Properties predicted by machine learning for real and hypothetical materials (not first-principles results):

When glassy Al0.61Si0.39O0.92N0.52 is calculated with an ML model of a learned potential, the density is 2.86 g/cm³.
We ran ML-r²SCAN+U on monoclinic Bi2CoPdO5 (P21/c) and found that its mean electron mass is 0.92 electron masses.
We ran ML-r²SCAN+rVV10 on amorphous Ti70Ga18Ge12 oxide (remark: a learned potential made the glass) and found that its formation energy is -2.90 eV/atom.
When an AuPt/amorphous HfSiO4 stack, with 4.5 O/nm² at the interface is calculated with ML-DFT-r2SCAN (remark: a learned potential made the glass), the unrelaxed work of separation is 1.38 J/m².
We ran ML-r²SCAN with HSE06 band edges on the N_i defect in trigonal Ti2N2O (P-3m1) (remark: further charges may be stable) and found that its transition level above valence band (0/-1) is 0.77 eV.
When the (111) facet of cubic LiIrAl2 (Fm-3m) is calculated with ML-DFT-r2SCAN, the surface energy is 1.34 J/m².
We ran ML-DFT-r2SCAN on triclinic Bi6MgO4(AsO4)4 (P-1) and found that its mean electron mass is 1.30 electron masses.
We ran ML-DFT-r2SCAN on rhombohedral RaMg(SiO3)2 (R-3m) and found that its hole mass is 2.24 m_e.